Estimated by a model fitted to DFT

zinc-blende GaP, Si on Ga's site next to Sr on Ga's site; estimated HSE06; binding energy evaluated at the valence band's top 0.29 eV
4H-SiC, Al at a site normally held by Si paired with F at an interstitial site at nearest-neighbour distance; ML-predicted HSE06; energy gain upon Al_Si(-1) + F_i(-1) → Al_Si–F_i(-2) -0.27 eV
sapphire (Al2O3), first-neighbour pair formed by the K interstitial and C substituting for O; estimated HSE06; binding energy associated with C_O(+3) + K_i(+1) → C_O–K_i(+4) -0.6 eV
zinc-blende InP, P monovacancy immediately neighbouring Fe substituting for In; ML-estimated HSE06; complex binding energy for total charge -1 0.76 eV
zinc-blende SiGe [F-43m], nearest-neighbour pair of a vacant Ge site and the Se-on-Si substitution, an ordered alloy; surrogate HSE06; fixed-charge binding energy (q = -2) 2.4 eV
wurtzite ZnO [P63mc], F in place of one O atom paired with a P_O substitution; surrogate HSE06; binding energy (positive if they attract) (F_O(+1) + P_O(0) → F_O–P_O(+1)) 0.17 eV
InGaZnO4 [P2/m], complex of one K atom in place of a host Zn atom and W at a site normally held by In at nearest-neighbour separation, an ordered alloy; ML-estimated HSE06; binding energy when E_F lies at the valence band's top -0.16 eV
α-quartz SiO2 [P3221], nearest-neighbour pair of As at a site normally held by O and one Li atom in an interstitial position; ML-predicted HSE06; binding energy associated with As_O(-1) + Li_i(-1) → As_O–Li_i(-2) 0.54 eV
m-HfO2, Ca_Hf-Be_i pair; ML-predicted HSE06; neutral binding energy 7.71 eV
β-Ga2O3, Na_Ga-Ti_Ga complex; surrogate HSE06; defect-pair binding energy for Na_Ga(+1) + Ti_Ga(+1) → Na_Ga–Ti_Ga(+2) 0.09 eV
periclase (MgO), complex of magnesium in place of one oxygen atom and an extra, interstitial manganese atom; surrogate HSE06; binding energy (positive if they attract) (Mg_O(-1) + Mn_i(0) → Mg_O–Mn_i(-1)) 2.23 eV
rutile GeO2 [P42/mnm], Ga_Ge-Cl_i pair; ML-HSE06; binding energy (positive if they attract) (Ga_Ge(0) + Cl_i(+2) → Ga_Ge–Cl_i(+2)) 1.06 eV